Within ML-DFT (r2SCAN), ReO3 on AlGaSb2(001) is found to have an interfacial energy γ of -3.01 J/m².